Estimates for ideal, clean interfaces

Q: What does surrogate r2SCAN+rVV10 give for Ir(001) on ZnF2(110) (rutile structure) (remark: this method failed a lab check: a work of adhesion's change between two substrates)?
A: The interfacial cleavage energy is 0.8 J m-2.

Task: estimate the surrogate r2SCAN+rVV10 result for the Ru(0001)–baddeleyite-type ZrO2(111) interface (remark: this method failed a lab check: a work of adhesion's change between two substrates).
Answer: interfacial cleavage energy 1.53 J m-2

Q: What does surrogate r2SCAN+rVV10 give for the body-centered tetragonal In(110)/cubic NbN(100) interface?
A: The work of separation (WoS) is 1.12 J m-2.

Task: estimate the surrogate r2SCAN+rVV10 result for Fm-3m Ag(100) on Fd-3m ScNi2(111).
Answer: work of separation (WoS) 2.61 J m-2